| formula | symmetry | functional | 33 component of the elastic stiffness tensor in Voigt notation [GPa] |
|---|---|---|---|
| AlGeLaS2 | P4/nmm, #129 | ML-r2SCAN | 116 |
| Bi3MgN4 | Immm, #71 | ML-r2SCAN | 186 |
| MnPt3Ti2 | Pmm2, #25 | ML-r2SCAN | 324 |
| Bi6C15Cs2GePb | P-6, #174 | ML-r2SCAN | 92 |
| BiKNaTl | P4/nmm, #129 | ML-r2SCAN | 27 |
| Ca4Al3Sn | Pmm2 | ML-r2SCAN | 67 |
| Pt6Rh8ScSi | R-3m, #166 | ML-r2SCAN | 383 |
| CaH2O8Se2 | P2_1/c, #14 | ML-r2SCAN | 53 |
| Y5Al2Pb | I4/mcm | ML-r2SCAN | 68 |
| Br4Cl2CoH20Mn20O10 | P-1, #2 | ML-r²SCAN+rVV10 | 66 |
| BaPbNbSbO6 | P-1 | ML-r2SCAN | 114 |
| Ca2Pt2Rh | Immm, #71 | ML-r2SCAN | 148 |
| Rh2TaTi5 | I4/mmm, #139 | ML-r2SCAN | 244 |
| Al2FeCo3Pt6 | P4/mmm | ML-r2SCAN | 307 |
| Au3Cu2Ga2Mg3Sn2Ti3 | R-3m, #166 | ML-r2SCAN | 176 |
| HfRaTe3 | Pnma | ML-r²SCAN+rVV10 | 63 |